crystal	symmetry	functional	ħω_p [eV]
Sc6YGe6	P6/mmm, No. 191	ML-r2SCAN	2.35